{"compound": "AlSiAs4Te3", "space_group": "P-3", "system": "(0001) surface", "method": "ML-r2SCAN+rVV10", "surface energy [J/m2]": 0.13}
{"compound": "Sc11Ge10", "space_group": "I4/mmm", "method": "ML-r²SCAN", "estimated E_gap [eV]": 0.00}